According to ML-r2SCAN, AgCo2EuPd10Sb [P4mm] has a transverse speed of sound of 2.0 km/s.

According to ML-r2SCAN, Er3PbW [C2] has a C44 of 40 GPa.

According to ML-r2SCAN, intermetallic Ta2VGa7Ni3 [P-31m] has a ρλ along the worst axis of 39 ×10⁻¹⁶ Ω m².

At the ML-r2SCAN level, intermetallic ZnInIrPt [Pmmm] shows a width of the photon-energy range with hyperbolic dispersion of 0.00 eV.

At the ML-r2SCAN+U level, Al7NaO20V2W2 [P2/c] shows an energy separation to the next conduction band of the same spin of 0.0 eV.

At the ML-r2SCAN level, Ti4NbC3N2 [R-3m] shows an interband imaginary permittivity ε″ at 1 eV of 13.

At the ML-r2SCAN+rVV10 and r2SCAN level, O5TaTe [P1] shows a maximum longitudinal g coefficient of 65 mV m/N.

According to ML-r2SCAN, Cu6AgZn12 [R-3] has a fraction of daylight transmitted by a 10-nm-thick film of 19 %.